- MgZr2O (space group R3m, No. 160): ML-r2SCAN meta-GGA Im ε_inter at ħω = 0.5 eV 33
- Ca2Cu3Si5 (space group Pm, No. 6): ML-r2SCAN meta-GGA Im ε_inter at ħω = 0.5 eV 42
- La2ScO9 (space group R-3m, No. 166): ML-r2SCAN meta-GGA Im ε_inter at ħω = 0.5 eV 8
- U5Si4 (space group C2/m): ML-r2SCAN meta-GGA Im ε_inter at ħω = 0.5 eV 65
- Ba3LaY6Mg2Ga36 (space group Cm, No. 8): ML-r2SCAN meta-GGA Im ε_inter at ħω = 0.5 eV 90
- La2SbZn4Al3 (space group P-4m2, No. 115): ML-r2SCAN meta-GGA Im ε_inter at ħω = 0.5 eV 61
- PtAlTe4 (space group C2/m, No. 12): ML-r2SCAN+rVV10 Im ε_inter at ħω = 0.5 eV 27
- Mg2SbOsRh (space group P4/mmm): ML-r2SCAN meta-GGA Im ε_inter at ħω = 0.5 eV 28
- Mg4Pd3Zn (space group P4/mmm, No. 123): ML-r2SCAN meta-GGA Im ε_inter at ħω = 0.5 eV 86
- Mg3InGa2 (space group P4/mmm): ML-r2SCAN meta-GGA Im ε_inter at ħω = 0.5 eV 44
- CrGa2Al6 (space group Im-3, No. 204): ML-r2SCAN meta-GGA Im ε_inter at ħω = 0.5 eV 91
- Dy4BiAsTe2 (space group P2/m, No. 10): ML-r2SCAN+rVV10 Im ε_inter at ħω = 0.5 eV 10
- Sc4GaSbSe2 (space group P2/m, No. 10): ML-r2SCAN meta-GGA Im ε_inter at ħω = 0.5 eV 29
- Ti3Ag2Pd3Rh (space group P3, No. 143): ML-r2SCAN meta-GGA Im ε_inter at ħω = 0.5 eV 67
- In6Ge5Pt9 (space group P1, No. 1): ML-r2SCAN meta-GGA Im ε_inter at ħω = 0.5 eV 80
- ordered Si0.6Ge0.4PtW (space group C2, No. 5): ML-r2SCAN meta-GGA Im ε_inter at ħω = 0.5 eV 30
- Ge5Pd5Ta2 (space group C2/m): ML-r2SCAN meta-GGA Im ε_inter at ħω = 0.5 eV 73
- Nd6SiSb5 (space group C2/m, No. 12): ML-r2SCAN meta-GGA Im ε_inter at ħω = 0.5 eV 21
- ScZnAl2 (space group Ama2, No. 40): ML-r2SCAN meta-GGA Im ε_inter at ħω = 0.5 eV 46
- U5Ni4P4 (space group I4/m, No. 87): ML-r2SCAN meta-GGA Im ε_inter at ħω = 0.5 eV 60
- Lu4Pd2O (space group I4/mmm, No. 139): ML-r2SCAN meta-GGA Im ε_inter at ħω = 0.5 eV 47
- Co4NiPt (space group Pmmm, No. 47): ML-r2SCAN meta-GGA Im ε_inter at ħω = 0.5 eV 81
- Au12SiIn3 (space group Pmmm, No. 47): ML-r2SCAN meta-GGA Im ε_inter at ħω = 0.5 eV 111
- La6Pd2Au (space group P4/nmm, No. 129): ML-r2SCAN meta-GGA Im ε_inter at ħω = 0.5 eV 84